Estimates from a network trained on simulations for materials that may not exist (not first-principles results)

| Crystal | Symmetry | Case | Functional | Remark | Result |
|---|---|---|---|---|---|
| Nb8Cu3SnO24 (niobium copper tin oxide) | P63cm, No. 185 | - | ML-HSE06 | - | estimated band gap 0.09 eV |
| amorphous Ga0.39S0.34Se0.11Ge0.09Si0.07 | - | - | ML-r2SCAN+D3 | a learned potential made the glass | formation energy -0.48 eV/atom |
| Ca4MgZnTe2O12 | P21/c | - | ML-r2SCAN | - | estimated band gap 3.29 eV |
| BaSrF4 (barium strontium fluoride) | I41/amd, No. 141 | - | ML-r2SCAN | - | electronic permittivity 2.21 |
| In0.5Al0.125Ga0.375As/In0.1875Al0.8125As0.75Sb0.25 heterostructure on a (001) GaAs substrate | - | - | ML-HSE06 with spin–orbit coupling | this method failed a lab check | hole barrier from the first layer into the second 0.01 eV |
| intermetallic Sr2PdGa | Amm2, No. 38 | - | ML-r2SCAN+rVV10 | - | bulk modulus 35.8 GPa |
| Mg2VN3 (magnesium vanadium nitride) | Imm2, No. 44 | (010) surface | ML-r2SCAN | - | ionization energy 4.45 eV |
| ScYSiO5 | C2/c, No. 15 | (110) surface | ML-r2SCAN | - | surface energy 1.23 J/m2 |